Surrogate-model predictions

{"formula": "cobalt aluminide (110)/calcium titanate (001) stack", "xc": "ML-estimated r²SCAN+rVV10", "remark": "this method failed a lab check: a work of adhesion's change between two substrates", "work of separation [J/m²]": 1.1}
{"formula": "cubic potassium fluoride (100)/tetragonal CZTSe(001)", "xc": "ML-estimated r²SCAN+rVV10", "work of separation [J/m²]": 0.5}
{"formula": "Pbcn BiVO4(010) on P42/nmc HfO2(001)", "xc": "ML-estimated r²SCAN+rVV10", "work of separation [J/m²]": 1.5}
{"formula": "I-4 Ni3P(110) on I4/mmm Ba2ZnN2(101)", "xc": "ML-estimated r²SCAN+rVV10", "remark": "this method failed a lab check: work of separation", "work of separation [J/m²]": 0.8}
{"formula": "tetragonal CoPt(001)/orthorhombic TaNi₃(010)", "xc": "ML-estimated r²SCAN+rVV10", "work of separation [J/m²]": 4.6}
{"formula": "hexagonal titanium silicon carbide (0001)/hexagonal Zr₅Al₃C(10-10)", "xc": "ML-estimated r²SCAN+rVV10", "work of separation [J/m²]": 3.5}
{"formula": "tetragonal molybdenum monoboride (001)/cubic lead selenide (100)", "xc": "ML-estimated r²SCAN+rVV10", "remark": "this method failed a lab check: work of separation", "work of separation [J/m²]": 1.6}
{"formula": "cubic aluminum antimonide (100)/cubic cesium bromide (100)", "xc": "ML-estimated r²SCAN+rVV10", "work of separation [J/m²]": 0.9}
{"formula": "F-43m CdTe(111)A on R-3m Bi2Te3(0001)", "xc": "ML-estimated r²SCAN+rVV10", "work of separation [J/m²]": 0.3}
{"formula": "cubic hafnium nitride (100)/tetragonal zinc indium selenide (001)", "xc": "ML-estimated r²SCAN+rVV10", "remark": "this method failed a lab check: work of separation", "work of separation [J/m²]": 1.6}
{"formula": "tetragonal SrZnF₄(001)/cubic Mg₃NF₃(100)", "xc": "ML-estimated r²SCAN+rVV10", "work of separation [J/m²]": 0.9}
{"formula": "Pm-3m BaMoO3(100) on I4/mmm SrO2(001)", "xc": "ML-estimated r²SCAN+rVV10", "remark": "this method failed a lab check: work of separation", "work of separation [J/m²]": 1.1}
{"formula": "monoclinic titanium trisulfide (10-1)/tetragonal lanthanum copper oxyselenide (101)", "xc": "ML-estimated r²SCAN+rVV10", "work of separation [J/m²]": 0.8}
{"formula": "calcium(001)/magnesium aluminate (001) stack", "xc": "ML-estimated r²SCAN+rVV10", "remark": "this method failed a lab check: a work of adhesion's change between two substrates", "work of separation [J/m²]": 0.6}
{"formula": "hexagonal zirconium(0001)/hexagonal cobalt(10-10)", "xc": "ML-estimated r²SCAN+rVV10", "work of separation [J/m²]": 4.5}
{"formula": "cubic niobium-tin(100)/tetragonal Nb₃Si₂(100)", "xc": "ML-estimated r²SCAN+rVV10", "work of separation [J/m²]": 4}
{"formula": "indium(101)/potassium chloride (001) stack", "xc": "ML-estimated r²SCAN+rVV10", "remark": "this method failed a lab check: a work of adhesion's change between two substrates", "work of separation [J/m²]": 0.2}
{"formula": "tetragonal Pd₄Se(001)/orthorhombic calcium titanate (010)", "xc": "ML-estimated r²SCAN+rVV10", "remark": "this method failed a lab check: work of separation", "work of separation [J/m²]": 1.7}
{"formula": "hexagonal zirconium monotelluride (10-10)/tetragonal iridium oxide (101)", "xc": "ML-estimated r²SCAN+rVV10", "work of separation [J/m²]": 1.7}
{"formula": "cubic lanthanum nitride (100)/rhombohedral Sb₂Te₂Se(0001)", "xc": "ML-estimated r²SCAN+rVV10", "work of separation [J/m²]": 0.6}
{"formula": "cubic TmTl(110)/cubic scandium trialuminide (110)", "xc": "ML-estimated r²SCAN+rVV10", "work of separation [J/m²]": 2.1}
{"formula": "cubic nickel(100)/rhombohedral gallium oxide (10-11)", "xc": "ML-estimated r²SCAN+rVV10", "remark": "this method failed a lab check: work of separation", "work of separation [J/m²]": 2.4}
{"formula": "cubic yttrium phosphide (100)/cubic yttrium sesquicarbide (110)", "xc": "ML-estimated r²SCAN+rVV10", "work of separation [J/m²]": 1.6}
{"formula": "tetragonal Ti₅Te₄(100)/orthorhombic scandium monogermanide (111)", "xc": "ML-estimated r²SCAN+rVV10", "work of separation [J/m²]": 0.8}
{"formula": "rhombohedral barium hexafluorogermanate (10-10)/cubic strontium oxide (100)", "xc": "ML-estimated r²SCAN+rVV10", "work of separation [J/m²]": 0.4}
{"formula": "Fm-3m Ni(110) on I-42d CdGeAs2(101)", "xc": "ML-estimated r²SCAN+rVV10", "remark": "this method failed a lab check: work of separation", "work of separation [J/m²]": 2.7}
{"formula": "cubic niobium(110)/orthorhombic Cs₂P₃(001)", "xc": "ML-estimated r²SCAN+rVV10", "remark": "this method failed a lab check: work of separation", "work of separation [J/m²]": 0.3}
{"formula": "orthorhombic Pd₃Te₂(010)/tetragonal lanthanum oxyfluoride (001)", "xc": "ML-estimated r²SCAN+rVV10", "remark": "this method failed a lab check: work of separation", "work of separation [J/m²]": 0.6}
{"formula": "tetragonal iron platinum (101)/hexagonal Zr₅Ge₃(0001)", "xc": "ML-estimated r²SCAN+rVV10", "work of separation [J/m²]": 3.3}
{"formula": "copper(001)/calcium carbonate (10−14) stack", "xc": "ML-estimated r²SCAN+rVV10", "remark": "this method failed a lab check: a work of adhesion's change between two substrates", "work of separation [J/m²]": 0.7}
{"formula": "cubic tantalum(110)/trigonal samarium oxysulfide (01-11)", "xc": "ML-estimated r²SCAN+rVV10", "remark": "this method failed a lab check: work of separation", "work of separation [J/m²]": 2.2}
{"formula": "Fm-3m La(111) on I4/mcm TiSb2(101)", "xc": "ML-estimated r²SCAN+rVV10", "work of separation [J/m²]": 2.3}